Surrogate-model predictions

Compound	System	Theory	Result
baddeleyite-type HfO2	nearest-neighbor pair of a vacancy on the Hf site and a Cd_Hf substitution	surrogate HSE06	stabilization energy of the pair in Cd_Hf(0) + v_Hf(0) → Cd_Hf–v_Hf(0) 1.14 eV
α-Al2O3	Ga on O's site next to Mo on Al's site	ML-HSE06	pair binding energy (Ga_O(-2) + Mo_Al(-1) → Ga_O–Mo_Al(-3)) 0.89 eV
4H-SiC	B_C-Pt_Si pair	ML-HSE06	charge-conserving binding energy for B_C(0) + Pt_Si(0) → B_C–Pt_Si(0) 1.67 eV